Approximate values: calculated results with some random noise added.

For tin occupying the silicon site at the interface of GaP grown on (001)-oriented silicon (1.69×10¹⁴ cm⁻²), we find the approximate r2SCAN segregation energy (from the interior of Si) to be -0.14 eV.
Method: approximate HSE06; property: segregation energy (from the interior of Si0.75Ge0.25); structure: As in place of Ge or Si at the interface of Si0.75Ge0.25 on Si(110) (1.19×10¹⁴ per cm²) (remark: the alloy is an ordered stand-in); value: 0.0 eV.
Approximate HSE06 predicts the segregation energy (from the interior of GaAs) for O in place of As at the interface of Al0.25Ga0.75As on GaAs(001) (1.56×10¹⁴ per cm²) to be -0.56 eV.
For the Ge/Si(001) heterojunction with H incorporated interstitially at the interface (1.69×10¹⁴ cm⁻²), approximate HSE06 gives the segregation energy (from the interior of Si) as -0.06 eV.
According to approximate HSE06, the segregation energy (from the interior of Si0.75Ge0.25) for the Si/Si₀.₇₅Ge₀.₂₅(001) heterojunction with Cl incorporated interstitially at the interface (1.66×10¹⁴ cm⁻²) (remark: the alloy is an ordered stand-in) equals -0.03 eV.
The segregation energy (from the interior of Al0.25Ga0.75As) obtained with approximate HSE06 for Fe in place of Al or Ga at the interface of Al0.25Ga0.75As on GaAs(001) (1.56×10¹⁴ per cm²) is about 0.0 eV.
This section concerns the Mg-on-Ga or Mg-on-In substitutional defect at the interface of In₀.₂₅Ga₀.₇₅N on (0001) GaN (2.85×10¹⁴ cm⁻²), whose segregation energy (from the interior of GaN) in approximate r2SCAN is about -0.08 eV.
Using approximate r2SCAN, we find that the segregation energy (from the interior of GaN) for Mn in place of Al or Ga at the interface of AlN on GaN(0001) (2.85×10¹⁴ per cm²) (remark: a nearly equal site gives another shift) is 0.0 eV.
For reference, the approximate r2SCAN segregation energy (from the interior of Si) for indium substituted for germanium or silicon at the interface of Si₀.₇₅Ge₀.₂₅ grown on Si(001) (0.84×10¹⁴ cm⁻²) (remark: the alloy is an ordered stand-in) is -0.09 eV.
Here the segregation energy (from the interior of Si0.75Ge0.25) for N_Ge or N_Si at the interface between Si and the Si₀.₇₅Ge₀.₂₅(001) substrate (1.66×10¹⁴ cm⁻²) (remark: another sort of site lies lower; the alloy is an ordered stand-in; a nearly equal site gives another shift) is given by approximate r2SCAN as about -0.02 eV.
